Learned estimates of DFT results:

When single-layer GaTe on a Ta2Se electrode is calculated with ML-r²SCAN+rVV10 with HSE06 band edges (remark: this method failed a lab check), the n-type SBH is 0.4 eV.
We ran ML-r²SCAN+rVV10 with HSE06 band edges on single-layer ZrSe2 on an As(01-12) electrode (remark: this method failed a lab check) and found that its n-type SBH is 0.2 eV.
We ran ML-r²SCAN+rVV10 with HSE06 band edges on single-layer SnS on a TiC(100) electrode (remark: this method failed a lab check) and found that its n-type SBH is 1.4 eV.
When single-layer TiS3 on an Al(100) electrode is calculated with ML-r²SCAN+rVV10 with HSE06 band edges (remark: this method failed a lab check), the n-type SBH is 0.1 eV.